- Bi2TeSe2 (space group R-3m), Cl on Se's site, in the growth that favours it most: ML-r²SCAN+rVV10 with HSE06 band edges (remark: further charges may be stable) formation energy with the Fermi level at midgap 0.07 eV